# Estimates from a network trained on simulations for known or invented materials

We ran ML-r2SCAN on Ba6Be2SO13 (space group P1) and found that its electron effective mass is 1.2 m_e.
When the (001) monoclinic RhIrSb$_{2}$Se$_{2}$ surface (space group No. 4) (from the bulk band edges) is calculated with ML-HSE06, the ionization potential is 5.5 eV.